- orthorhombic ScGa2N3 (No. 31): ML-r2SCAN meta-GGA electron DOS mass mde 0.33 m₀